Estimated by a model fitted to DFT

β-Ga2O3 (C2/m), Ge_Ga-Fe_i pair by surrogate HSE06 → reaction energy gain for Ge_Ga(+1) + Fe_i(+2) → Ge_Ga–Fe_i(+3) -0.81 eV
diamond cubic Si (Fd-3m), Te_Si-Na_i complex by estimated HSE06 (remark: shallow levels aren't counted) → transition level for +2/+1 relative to the VBM 0.36 eV
hafnon, HfSiO4, 1NN complex of Be on the Si sublattice with Si occupying one Hf site by surrogate HSE06 → binding energy (positive if they attract) (Be_Si(-2) + Si_Hf(-2) → Be_Si–Si_Hf(-4)) -0.95 eV
SiC (P63mc), interstitial Ba, q = +2, 4H by ML-predicted HSE06 → migration barrier 2.38 eV
wurtzite GaN, Ta_Ga-V_Ga pair carrying total charge -1 by ML-predicted r2SCAN → migration enthalpy 2.64 eV
monoclinic HfO2, Ta on Hf's site next to Ti on Hf's site by ML-HSE06 (remark: shallow levels aren't counted) → position of the -1/-2 level above the VBM 5.28 eV
zinc-blende GaAs (F-43m), Al on Ga's site next to interstitial vanadium (V, which isn't a vacancy) by ML-HSE (remark: shallow levels aren't counted) → transition level above valence band (+1/0) 1.15 eV
AlN (P63mc), Se on N moving with a neighbouring V_N in the 0 charge state, wurtzite by ML-HSE06 → kinetic barrier to long-range diffusion 5.35 eV
ZrO2, Se atom at an interstitial site [-2], tetragonal by ML-r2SCAN → kinetic barrier to long-range diffusion 1.3 eV
SiGe, ordered as zinc blende (the real alloy is random), Pt_Ge-Pt_Si pair by ML-estimated HSE06 → charge-neutral pair binding energy 1.08 eV